Values estimated by a neural network for possibly hypothetical materials.

orthorhombic Rb2LiAlP2 (Cmce); ML-r2SCAN shifted to the HSE06 gap; real part of the refractive index for E ∥ c at 589 nm: 2.72